Surrogate-model predictions

ML-predicted HSE gives vacancy-assisted diffusion of substitutional Cl on Si sites in 3C-silicon carbide (q=-1) a migration barrier of 4.97 eV.

estimated r²SCAN gives migration of the Cr interstitial in diamond-cubic silicon (q=+3) a migration barrier of 1.27 eV.

ML-predicted HSE gives Hf migration by the interstitial mechanism in TiO2 [I41/amd] (anatase, charge +2) a migration barrier of 1.82 eV.

surrogate r²SCAN predicts that Co migration by the interstitial mechanism in GaP [F-43m] (zinc-blende, charge +3) has a migration barrier of 1.23 eV.